# Estimates from a network trained on simulations for possibly hypothetical materials (not first-principles results)

According to ML-DFT-r2SCAN, HfOSe [No. 129] has a DOS-weighted average phonon frequency ω$_{av}$ of 257 cm⁻¹.
At the ML-DFT-r2SCAN level, YZrP [P3m1] shows a reflectance at the local minimum of the reflection spectrum of 35.7 %.
At the ML-DFT-r2SCAN level, Mg4CuCd4AlSi10P20 [I-4] shows a cohesive energy per atom of 3.74 eV atom⁻¹.
According to ML-r²SCAN+U, CdVO$_3$ [No. 14] has a spacing of the two lowest conduction bands in the spin channel of the CBM of 0.01 eV.